ML estimates for possibly hypothetical materials

When a Mg-on-Ge antisite defect in MgCaGe2As4 (space group I-4, No. 82) (in the growth that favours it most) is calculated with ML-r2SCAN+rVV10 with HSE06 band edges (remark: further charges may be stable), the formation energy with Fermi level in mid gap is 1.19 eV.
When Th2Co17Au3 (space group R-3m, No. 166) is calculated with ML-DFT (r2SCAN), the formation energy is -0.03 eV/atom.
We ran ML-r2SCAN+rVV10 with HSE06 band edges on tetragonal CuGaSe2(101) covered by half-Heusler HoAuSn(110) (remark: 4f levels left out) and found that its valence offset (film less substrate) is 0.93 eV.
When a-Hf18.3W7.6Ba7.3O66.8 is calculated with ML-r2SCAN with HSE06's shift (remark: a learned potential made the glass; this method failed a lab check), the predicted Tauc gap is 4.44 eV.
When rhombohedral NaHF2(11-20) covered by rhombohedral RbLuSe2(11-20), fit 2 is calculated with ML-r2SCAN+rVV10 with HSE06 band edges, the valence offset (film less substrate) is 5.78 eV.
We ran ML-DFT (r2SCAN) on the SrBaO2 (100) surface (space group I4_1/amd, No. 141) (from the bulk band edges) and found that its ionization potential is 3.42 eV.
We ran an ML model of a dielectric-dependent hybrid+SOC on the β-Al1.25In0.25Ga0.5O3/β-(In0.125Ga0.875)2O3 heterojunction, strained to β-Al0.25Ga1.75O3 (010) (remark: this method failed a lab check) and found that its hole barrier from the first layer into the second is -0.11 eV.
When Sc10B2Cl15 (space group P-1) is calculated with ML-r2SCAN, quasi-harmonic to first order, the mean linear thermal expansion at 300 K by r2SCAN is 16.1 10⁻⁶/K.